Task: estimate the ML-r2SCAN+rVV10 result for monoclinic ordered Sr6Fe2Te2.5Se2.5As2 (space group P21/c).
Answer: compression modulus 44.7 GPa

Q: What does ML-r²SCAN give for orthorhombic BeMgCsH5 (space group Pnma)?
A: The electron band mass is 0.73 mₑ.

Task: estimate the ML-r2SCAN+U and HSE06 result for Na2MgSi5O12 (space group P2/c).
Answer: electronic contribution to the dielectric constant 2.55

Q: What does ML-HSE give for tetragonal ZrCu4Se4(1 1 0) surface (space group I-42m) (from the bulk band edges)?
A: The valence band maximum below the vacuum level is 5.68 eV.